ML estimates (not calculations):

When a neutral Y vacancy in Y2SrO (P4/nmm) (Y-rich) is calculated with ML-r²SCAN, the defect formation energy is 1.5 eV. When a neutral V_Hf center in hafnium oxide (HfO2) (P21/c) (Hf-rich) is calculated with ML-r²SCAN, the defect formation energy is 15.9 eV. When a neutral Ir vacancy in Nb10Ni6Mo8Ir5 (Fm-3m) (Ir-rich) is calculated with ML-r²SCAN, the defect formation energy is 3.3 eV. When a neutral V_As center in As20 B6 Sr21 (P1) (As-rich) is calculated with ML-r²SCAN, the defect formation energy is 2.6 eV.